According to ML-DFT (r2SCAN), LaZn/O-terminated diamond (001) has an interface energy of -5.9 J/m².
According to ML-DFT (r2SCAN), Ni2In3/3C-SiC (110) has an interface energy of 2.3 J/m².